Estimated by a model fitted to DFT

Compound & Symmetry & System & Theory & Migration barrier [eV] \\
\hline
monoclinic hafnium(IV) oxide & - & interstitial In (In$_{\mathrm{i}}$) diffusion, 1+ charge state & ML-estimated HSE & 2.37 \\
SnO & P4/nmm & Mo migration by the interstitial mechanism, tetragonal, charge +3 & surrogate r²SCAN & 1.25 \\